Properties predicted by machine learning for known or invented materials (not simulated directly).

Formula, Method, Remark, Schottky barrier height for electrons [eV]
orthorhombic CaMnO3(010) contacted by cubic YB12(100), ML-r2SCAN+rVV10 with HSE06 band edges, this method failed a lab check, -0.1
"trigonal SrMg2Sb2(0001) contacted by tetragonal Hf2Ge(112), fit 2", ML-r2SCAN+rVV10 with HSE06 band edges, this method failed a lab check, 0.4
tetragonal Cu2CdGeTe4(001) contacted by orthorhombic YGe(111), ML-r2SCAN+rVV10 with HSE06 band edges, this method failed a lab check, 0.2
Ag2SrSnSe4(010) [I222] contacted by hexagonal C(0001), ML-r2SCAN+rVV10 with HSE06 band edges, this method failed a lab check, 0.2
cubic TlCl(100) contacted by hexagonal PtSn(10-10), ML-r2SCAN+rVV10 with HSE06 band edges, this method failed a lab check, 0.8
rhombohedral TeO3(11-20) contacted by cubic ErSb(100), ML-r2SCAN+rVV10 with HSE06 band edges, this method failed a lab check; 4f levels left out, -0.3
Sc2Ti2O7(110) [Fd-3m] contacted by hexagonal NbN(10-10), ML-r2SCAN+rVV10 with HSE06 band edges, this method failed a lab check, 1.2
Fm-3m Ag(111) on Fm-3m LaP(100), ML-r2SCAN+rVV10 with HSE06 band edges, this method failed a lab check, -0.4
cubic BP(111)B contacted by cubic Au(111), ML-r2SCAN+rVV10 with HSE06 band edges, this method failed a lab check, 1.3
monoclinic SrGeO3(10-1) contacted by orthorhombic Ni2Si(100), ML-r2SCAN+rVV10 with HSE06 band edges, this method failed a lab check, 1.0
cubic KBr(100) contacted by cubic YMg(100), ML-r2SCAN+rVV10 with HSE06 band edges, this method failed a lab check, 0.4
tetragonal Ba2ZrO4(001) contacted by orthorhombic Pd3Te2(110), ML-r2SCAN+rVV10 with HSE06 band edges, this method failed a lab check, 2.3
Pnma TiSi(001) on I4122 CdAs2(100), ML-r2SCAN+rVV10 with HSE06 band edges, this method failed a lab check, 0.1
monoclinic AlGa3N4(010) [wurtzite (11-20)] contacted by cubic ScPt(111), ML-r2SCAN+rVV10 with HSE06 band edges, this method failed a lab check, 1.5
SiO2(100) [I-42d] contacted by cubic CoGa(110), ML-r2SCAN+rVV10 with HSE06 band edges, this method failed a lab check, 3.5
cubic CaF2(111) contacted by trigonal TiTe2(0001), ML-r2SCAN+rVV10 with HSE06 band edges, this method failed a lab check, 4.8
orthorhombic YF3(101) contacted by hexagonal Hf(0001), ML-r2SCAN+rVV10 with HSE06 band edges, this method failed a lab check, 2.8
tetragonal InGaP2(100) [zincblende (110)] contacted by hexagonal RhTe(10-10), ML-r2SCAN+rVV10 with HSE06 band edges, this method failed a lab check, 0.9
rhombohedral Ga2O3(01-12) contacted by orthorhombic V2C(010), ML-r2SCAN+rVV10 with HSE06 band edges, this method failed a lab check, 0.7
cubic BaS(100) contacted by hexagonal C(0001), ML-r2SCAN+rVV10 with HSE06 band edges, this method failed a lab check, 2.4
tetragonal BaSe3(001) contacted by hexagonal Pt2Si3(10-10), ML-r2SCAN+rVV10 with HSE06 band edges, this method failed a lab check, 0.6
cubic Lu2O3(110) contacted by tetragonal Mo2B(001), ML-r2SCAN+rVV10 with HSE06 band edges, this method failed a lab check, 1.6
monoclinic ZnV2O6(201) contacted by hexagonal Hf5Ge3(0001), ML-r2SCAN+rVV10 with HSE06 band edges, this method failed a lab check, 0.5
Pm-3m HoHg(110) on R-3m BaGeF6(11-20), ML-r2SCAN+rVV10 with HSE06 band edges, this method failed a lab check; 4f levels left out, 1.0
"cubic MgO(100) contacted by hexagonal PtSn(10-11), fit 2", ML-r2SCAN+rVV10 with HSE06 band edges, this method failed a lab check, 3.8
tetragonal SnO2(100) contacted by hexagonal VB2(10-11), ML-r2SCAN+rVV10 with HSE06 band edges, this method failed a lab check, -0.3
orthorhombic ZrGeTe4(010) contacted by tetragonal NbP(101), ML-r2SCAN+rVV10 with HSE06 band edges, this method failed a lab check, 0.4
monoclinic AlGa3N4(010) [wurtzite (11-20)] contacted by cubic Fe3Al(110), ML-r2SCAN+rVV10 with HSE06 band edges, this method failed a lab check, 1.4
"Cmce Ga(111) on Pnma Sb2S3(100), fit 2", ML-r2SCAN+rVV10 with HSE06 band edges, this method failed a lab check, 0.4
cubic BAs(110) contacted by orthorhombic YGe(010), ML-r2SCAN+rVV10 with HSE06 band edges, this method failed a lab check, 1.5
hexagonal InN(11-20) contacted by orthorhombic ScSi(001), ML-r2SCAN+rVV10 with HSE06 band edges, this method failed a lab check, -0.9
rhombohedral LiCoO2(10-14) contacted by tetragonal NbP(103), ML-r2SCAN+rVV10 with HSE06 band edges, this method failed a lab check, 1.9